Estimates, from a fitted model

Keep in mind that the ML-estimated thermal conductivity k of B1 Fe1 Se3 is 11 W/(m K).